These calculated values have been blurred a little, so none is exact.

System: Zn0.375Cd0.625S/Hg0.0625Zn0.75Mg0.1875S, strained to ZnSe (001); functional: approximate HSE06 + spin-orbit coupling; barrier height for electrons going from Zn0.375Cd0.625S to Hg0.0625Zn0.75Mg0.1875S: 0.63 eV.
The energy of segregation to the interface from within Si0.75Ge0.25 for a substitutional Mg impurity (Ge or Si site) at the Si0.75Ge0.25-on-Si(001) interface (1.69·10¹⁴ at./cm²) (remark: the alloy is an ordered stand-in), according to approximate r²SCAN, is 0.01 eV.
The complex binding energy for Fermi energy at mid-gap (energy cost of separating the pair) that approximate HSE assigns to a Si-for-La substitution paired with a La vacancy in hexagonal lanthanum oxide (remark: Si_La–v_La can rearrange into a lower defect) is 0.5 eV.
Within the approximate HSE approximation, the (1+/0) CTL above the VBM for a Hf-for-Al substitution paired with a Mg-for-Al substitution in θ-alumina (C2/m, monoclinic) takes the value 0.2 eV.
If you need the unrelaxed W_sep for the 1L SnSe/PdTe2 interface, approximate r²SCAN+rVV10 gives about 0.39 J/m^2.
